These calculated values have been blurred a little, so none is exact.

The table lists the approximate HSE06 hybrid DFT transition level below conduction band (+1/0) for the (Si$_{\mathrm{Hf}}$–F$_{\mathrm{O}}$) defect complex in baddeleyite-type hafnium dioxide as about 1.0 eV.
For InAs/In$_{0.5625}$Ga$_{0.4375}$As$_{0.8125}$Sb$_{0.1875}$ grown on InP(001), the electron barrier from the first layer into the second at the approximate HSE06+SOC level of theory is about 0.17 eV.
What does approximate r2SCAN meta-GGA give for the segregation energy (from the interior of Al0.25Ga0.75As) of interstitial F at the Al$_{0.25}$Ga$_{0.75}$As/GaAs(001) interface (incorporated dose: 1.56x10^14 at/cm2)? -0.05 eV.
Method: approximate r2SCAN meta-GGA; property: segregation energy at the deepest site; structure: Ca-doped Ta at 900 K; value: about -1.8 eV.
Entry for the (Al$_{\mathrm{Si}}$–Al$_{\mathrm{Si}}$) defect complex in elemental silicon: approximate HSE06 hybrid DFT binding energy (positive if they attract) (between neutral defects) = 0.65 eV.
For the (Sn$_{\mathrm{Ga}}$–Si$_{\mathrm{Ga}}$) defect complex in gallium(III) nitride, the binding energy (positive if they attract) (between neutral defects) expected from approximate HSE06 hybrid DFT is about -0.33 eV.
For the Li interstitial at the interface between Si$_{0.75}$Ge$_{0.25}$ and the Si(001) substrate (incorporated dose: 1.69x10^14 at/cm2) (remark: the alloy is an ordered stand-in), the energy relative to the main interface site (as an interstitial, in the interior of Si0.75Ge0.25) expected from approximate HSE06 hybrid DFT is 0.04 eV.
Based on approximate HSE06 hybrid DFT, the metastable transition level below conduction band (-1/-2) for the (Si$_{\mathrm{Hf}}$–C$_{\mathrm{O}}$) defect complex in baddeleyite-type hafnium dioxide is estimated at about 2.22 eV.
Checked the approximate HSE06 hybrid DFT binding energy (positive if they attract) (between neutral defects) for the (Y$_{\mathrm{Hf}}$–Al$_{\mathrm{Hf}}$) defect complex in hafnium dioxide (Pca2$_{1}$, orthorhombic) and got about 1.6 eV.
With exchange and correlation described by approximate HSE06 hybrid DFT, the metastable transition level below conduction band (+1/0) for the (Y$_{\mathrm{La}}$–N$_{\mathrm{O}}$) defect complex in A-type lanthanum(III) oxide is 3.07 eV.
